Machine-learning estimates for possibly hypothetical materials (not calculations):

* tetragonal OsRu<sub>2</sub>O<sub>4</sub> [No. 88]: ML-DFT-r2SCAN 13 component of the elastic stiffness tensor in Voigt notation 187 GPa